All values below are estimates from a machine-learned model of what the named method would give, not calculations or measurements. Some random noise has been added.

System: interstitial Na next to interstitial W in 2H-WS2 (P63/mmc); functional: ML-predicted HSE06 hybrid DFT; complex binding energy (positive if bound) for neutral defects: 0.4 eV.
Density functional theory with ML-predicted HSE06 hybrid DFT puts the neutral-state binding energy for 1L-MoSe<sub>2</sub> containing Sb occupying one Se site and the N-on-Se substitution as nearest neighbours at about 1.0 eV.
For an O vacancy defect adjacent to a substitutional Pd impurity at the Be site in bromellite (BeO), we find the ML-predicted HSE06 hybrid DFT binding energy (positive if they attract) (between neutral defects) to be 4.10 eV.
In ML-predicted HSE06 hybrid DFT, the binding energy (cost of moving the two defects far apart, all species neutral) associated with F at a site normally held by Se and one F atom in place of a host Se atom on neighbouring sites in 1L-WSe<sub>2</sub> is 1.3 eV.
The ML-predicted HSE06 hybrid DFT data give the neutral-state binding energy for a pair of adjacent defects in 1L-MoTe<sub>2</sub> comprising a single Te vacancy and P occupying one Mo site as 1.7 eV.
